Estimates for ideal, clean interfaces

AlB2-type YSi2(10-10) deposited on bcc W(110) by surrogate r2SCAN+rVV10 -> ideal work of separation 3.84 J/m2
P4/mbm Hf3Si2(100) on I4/mcm W5Si3(110) by surrogate r2SCAN+rVV10 -> ideal work of separation 4.4 J/m2
Pm-3m ScPt3(110) on Fm-3m LaS(100) by surrogate r2SCAN+rVV10 -> ideal work of separation 2.83 J/m2
tetragonal AgGaS2(101) deposited on cubic ZnGa2O4(100) by surrogate r2SCAN+rVV10 -> ideal work of separation 1.32 J/m2
Ir(111)–BaWO4(101) interface by surrogate r2SCAN+rVV10 (remark: this method failed a lab check: a work of adhesion's change between two substrates) -> ideal work of separation 0.63 J/m2
P-43m Cu3TaSe4(110) on F-43m ScAuSn(110) by surrogate r2SCAN+rVV10 -> ideal work of separation 1.13 J/m2
cubic RuAl(111) deposited on fcc Ni(111) by surrogate r2SCAN+rVV10 -> ideal work of separation 4.28 J/m2
cubic SrTiO3(100) deposited on triclinic CaGe2O5(010) by surrogate r2SCAN+rVV10 -> ideal work of separation 1.11 J/m2
cubic HoTl(110) deposited on monoclinic Pt3Si(11-1) by surrogate r2SCAN+rVV10 -> ideal work of separation 3.4 J/m2
cubic ScPd3(100) deposited on orthorhombic Pb2OClF(010) by surrogate r2SCAN+rVV10 (remark: this method failed a lab check: work of separation) -> ideal work of separation 0.94 J/m2
cubic Co2MnGa(100) deposited on B2 YAg(100) by surrogate r2SCAN+rVV10 -> ideal work of separation 3.76 J/m2
Pm-3m LaPb3(100) on R-3m PtTe(0001) by surrogate r2SCAN+rVV10 -> ideal work of separation 1.28 J/m2
cubic Xe(100) deposited on tetragonal BaO2(001) by surrogate r2SCAN+rVV10 -> ideal work of separation 0.18 J/m2
P42/mnm RuO2(110) on P4/mbm RbAlF4(100) by surrogate r2SCAN+rVV10 (remark: this method failed a lab check: work of separation) -> ideal work of separation 0.76 J/m2
Pm-3m BaNbO3(100) on I41md NbAs(001) by surrogate r2SCAN+rVV10 -> ideal work of separation 3.1 J/m2
tetragonal HfO2(101) deposited on hexagonal Li3P(0001) by surrogate r2SCAN+rVV10 -> ideal work of separation 0.86 J/m2